Estimated by a model fitted to DFT

compound & method & remark & work of separation [J/m^2] \\
\hline
hexagonal Mg(0001) on top of CrB-type NiB(010) & estimated r²SCAN+rVV10 & - & 2.51 \\
CsCl-type HoHg(110) on top of orthorhombic Nb$_5$B$_6$(010) & estimated r²SCAN+rVV10 & - & 3.23 \\
Pt(001)/polar orthorhombic hafnia-type ZrO$_2$(110) & estimated r²SCAN+rVV10 & this method failed a lab check: a work of adhesion's change between two substrates & 1.69 \\
monoclinic TaSb$_2$(20$\bar{1}$) on top of B2 ErMg(110) & estimated r²SCAN+rVV10 & - & 2.25 \\